| Formula | Symmetry | System | Functional | Remark | Result |
|---|---|---|---|---|---|
| a-Al0.9Zr0.1O1.33N0.15/Ge heterojunction | - | - | ML-r2SCAN with hybrid band edges | a learned potential made the glass; this method failed a lab check | conduction-edge offset (Al0.9Zr0.1O1.33N0.15 minus Ge) 2.66 eV |
| a-Ni67Co22Si11 (at.%) | - | - | ML-DFT (r2SCAN) | a learned potential made the glass; the modulus is about 15% above a fully relaxed glass's | Young's modulus E 135 GPa |
| rhombohedral Ba7Hf(BO3)6 | R-3, no. 148 | - | ML-DFT (r2SCAN) | - | E_f -3.10 eV atom⁻¹ |
| orthorhombic Li2Te·2H2O | Cmmm, no. 65 | - | ML-r2SCAN+rVV10 | - | m_e* 0.42 mₑ |
| rhombohedral Al3In3Si11 | R-3m, no. 166 | - | ML-DFT (r2SCAN) | - | unscreened plasma frequency 2.07 eV |
| D88 Ti5Si3 (10-10) on top of orthorhombic KAs (001) | - | - | ML-r2SCAN+rVV10 with HSE06 band edges | this method failed a lab check | Schottky barrier Φ_n 0.50 eV |
| Ag2HgSnTe3S | Cm | S vacancy, in the growth that favours it most | ML-r2SCAN+rVV10 with HSE06 band edges | further charges may be stable | formation energy ΔE_f with the Fermi level at the center of the bandgap 1.14 eV |
| film of orthorhombic NiSi (001) on cubic TmAu (110) | - | - | ML-r2SCAN+rVV10 | this method failed a lab check | work of separation 2.91 J m-2 |
| melt-quenched amorphous SiO2–Ta2O5 (98.5 mol% SiO2, 1.5 mol% Ta2O5) | - | - | ML-DFT (r2SCAN) | a learned potential made the glass | formation energy per atom -2.92 eV atom⁻¹ |
| monoclinic TlNbS2 | P21/m, no. 11 | (1 0 -1) surface | ML-DFT (r2SCAN) | - | surface energy per unit area 0.25 J m-2 |
| melt-quenched amorphous Ge29As14Se57 (at.%) | - | - | ML-r2SCAN+D3 | a learned potential made the glass | estimated E_g (without band tails) 1.59 eV |
| melt-quenched amorphous Si0.87Sc0.13O1.18N0.5 | - | - | ML-DFT (r2SCAN) | a learned potential made the glass | estimated bandgap with tail states 3.26 eV |
| Fe3Pb in contact with a-Al2O3 | - | - | ML-DFT (r2SCAN) | a learned potential made the glass; this method failed a lab check | Φ_m,eff 4.44 eV |
| In13Bi3Se2 | Pmm2 | - | ML-DFT (r2SCAN) | - | unscreened plasma frequency 4.42 eV |
| In0.5Ga0.5As/In0.25Al0.3125Ga0.4375Sb heterostructure, strained to InAs (110) | - | - | ML-HSE06 + spin-orbit coupling | this method failed a lab check | ΔE_c (In0.25Al0.3125Ga0.4375Sb relative to In0.5Ga0.5As) 1.19 eV |
| orthorhombic Ca2ZrO4 | Pbam, no. 55 | point defect Sc_Zr | ML-r2SCAN with HSE06 band edges | further charges may be stable | trap level E_t − E_v (-1/0) 1.07 eV |